AgPaS₅Sr₂ (Cmc2₁, No. 36) / ML-r2SCAN+rVV10 / estimated energy band gap 0.94 eV
BaS₆Sc₂Zr (C2/m, No. 12) / ML-r2SCAN+rVV10 / B0 44.1 GPa
CaZrO₃(001)/Zn₂SnO₄(100) [spinel (110)] stack / ML-r2SCAN+rVV10 with HSE06 band edges / VBO (CaZrO₃ − Zn₂SnO₄) -0.75 eV
amorphous SiO₂/HfO₂ interface modified by an oxide layer of 75 at.% Mo and 25 at.% Ca on a cation basis / ML-r2SCAN (remark: a learned potential made the glass; this method failed a lab check; the HfO2 is largely crystalline) / gate threshold voltage shift -0.419 V